LiRuRhSn (F4̄3m, cubic), rhodium hopping between interstitial positions, path: the easiest by ML-r²SCAN on a learned potential's paths → migration barrier Em 0.51 eV
CaTa4O11 (P6322), O migration by the vacancy mechanism, charge: -2, path: the easiest by ML-r²SCAN on a learned potential's paths → migration barrier Em 0.56 eV
MgHfP₂ (I4̄2d, tetragonal), magnesium vacancy hopping, ion charge: 2, path: the easiest by ML-r²SCAN on a learned potential's paths → migration barrier Em 0.78 eV
CuRh₄GeS₈ (F4̄3m, cubic), copper hopping between interstitial positions, path: the easiest by ML-r²SCAN on a learned potential's paths → migration barrier Em 0.23 eV
Fr₅Au₁₅Se₆S₄ (C2, monoclinic), gold vacancy hopping, ion charge: 2, path: the easiest by ML-HSE06 on a learned potential's paths → migration barrier Em 0.74 eV
K2LiAsO4 (P212121), O migration by the vacancy mechanism, charge: -2, path: the easiest by ML-r²SCAN on a learned potential's paths → migration barrier Em 0.44 eV
SrSe (Fm-3m), Se migration by the interstitial mechanism, path: the easiest by ML-HSE06 on a learned potential's paths → migration barrier Em 0.21 eV
BaSe (Fm3̄m, cubic), barium hopping between interstitial positions, ion charge: 2, path: the easiest by ML-r²SCAN+rVV10 on a learned potential's paths → migration barrier Em 0.77 eV
GeS (Pnma, orthorhombic), sulfur vacancy hopping, ion charge: -2, path: the easiest by ML-HSE06 on a learned potential's paths → migration barrier Em 0.71 eV
BaMgF₄ (Cmc2₁, orthorhombic), fluorine hopping between interstitial positions, ion charge: -1, path: the easiest by ML-r²SCAN+U on a learned potential's paths → migration barrier Em 0.16 eV
K₂HfTe₃O₁₂ (R3̄m, rhombohedral), potassium vacancy hopping, ion charge: 2, path: the easiest by ML-r²SCAN on a learned potential's paths → migration barrier Em 1.36 eV
RhGe₂ (Fm3̄m, cubic), germanium hopping between interstitial positions, path: the easiest by ML-r²SCAN on a learned potential's paths → migration barrier Em 0.47 eV
Si₂As₂O₇ (Fdd2, orthorhombic), arsenic vacancy hopping, ion charge: 3, path: the easiest by ML-HSE06 on a learned potential's paths → migration barrier Em 1.39 eV
Cd₃AsS₄ (Pmn2₁, orthorhombic), cadmium hopping between interstitial positions, ion charge: 1, path: the easiest by ML-r²SCAN on a learned potential's paths → migration barrier Em 0.32 eV
HfFe₃Co₂Ge₄ (P3̄m1, trigonal), hafnium vacancy hopping, path: the easiest by ML-r²SCAN on a learned potential's paths → migration barrier Em 2.55 eV
Ti₅Sn₃ (P6₃/mcm, hexagonal), titanium hopping between interstitial positions, path: the easiest by ML-r²SCAN on a learned potential's paths → migration barrier Em 0.56 eV